ML estimates for materials that may not exist (not calculations).

With ML-r2SCAN+U and HSE06, we obtain for CoPaTi2O8 in C2/m a C66 of 51.0 GPa.
Calculations on tetragonal Ca3Al2O6 in I4/mmm with ML-DFT (r2SCAN) yield a C66 of 143.1 GPa.
Calculations on triclinic Hf2Ti2Fe9Ag in P1 with ML-DFT (r2SCAN) yield a C66 of 76.7 GPa.
With ML-DFT (r2SCAN), we obtain for orthorhombic Mg3PtGa2 in Immm a C66 of 40.7 GPa.
With ML-DFT (r2SCAN), we obtain for tetragonal Sr2Cu18IrAu2 in I-4m2 a C66 of 43.3 GPa.
With ML-DFT (r2SCAN), we obtain for monoclinic Pu4PAu3 in C2/m a C66 of 31.9 GPa.
Calculations on Ag2SiS3 in Cc with ML-DFT (r2SCAN) yield a C66 of 14.8 GPa.
Calculations on monoclinic SrLaF5 in C2/c with ML-DFT (r2SCAN) yield a C66 of 28.3 GPa.
With ML-r2SCAN+rVV10, we obtain for orthorhombic C4H7N5S in Cmmm a C66 of 8.3 GPa.
With ML-DFT (r2SCAN), we obtain for tetragonal YAu3Sn in I4mm a C66 of 24.5 GPa.
Calculations on orthorhombic NaClO4 in Pnma with ML-DFT (r2SCAN) yield a C66 of 14.6 GPa.
Calculations on tetragonal Pd2NiGa in P4/mmm with ML-DFT (r2SCAN) yield a C66 of 91.2 GPa.
Calculations on orthorhombic Si4Ni3RuS3 in Aea2 with ML-DFT (r2SCAN) yield a C66 of 76.4 GPa.
Calculations on orthorhombic Sr2IrCuAl in Imm2 with ML-DFT (r2SCAN) yield a C66 of 24.2 GPa.
Calculations on Ta3Cu5 in P4/mmm with ML-DFT (r2SCAN) yield a C66 of 100.0 GPa.
Calculations on tetragonal Mg3Rh2 in P4/mmm with ML-DFT (r2SCAN) yield a C66 of 70.5 GPa.